* Rb2RuF6 (Fm-3m): ML-r²SCAN+U average speed of sound 1.80 km s⁻¹
* V4Au2SbTe (P-6m2): ML-r²SCAN average speed of sound 2.24 km s⁻¹
* LuPdSi (P-62m): ML-r²SCAN average speed of sound 2.89 km s⁻¹
* Th6MgIn4Pt10Au (P4/mbm): ML-r²SCAN average speed of sound 1.80 km s⁻¹
* Cr2VWO6 (R3): ML-r²SCAN+U average speed of sound 3.97 km s⁻¹
* Mg4In3Sr4 (Immm): ML-r²SCAN+rVV10 average speed of sound 2.50 km s⁻¹
* CrNbSe4 (P2/m): ML-r²SCAN+rVV10 average speed of sound 2.06 km s⁻¹
* OZr4Zn (P4/mmm): ML-r²SCAN average speed of sound 3.07 km s⁻¹
* CrPd9Ga2 (I213): ML-r²SCAN average speed of sound 2.29 km s⁻¹
* Nb3IrAg2 (P4/mmm): ML-r²SCAN average speed of sound 2.73 km s⁻¹
* Nb2Mn3Ni (R-3m): ML-r²SCAN average speed of sound 3.84 km s⁻¹
* LaTi2NbAg8 (R3m): ML-r²SCAN average speed of sound 2.25 km s⁻¹
* MoNiPt2 (Pmmn): ML-r²SCAN average speed of sound 2.90 km s⁻¹
* ScPd6As (P4/mmm): ML-r²SCAN average speed of sound 2.52 km s⁻¹
* CaMgTa6Ti2Bi2O24 (P-1): ML-r²SCAN average speed of sound 3.50 km s⁻¹
* Sr8Mg3Cu3Ir2 (P1): ML-r²SCAN average speed of sound 1.95 km s⁻¹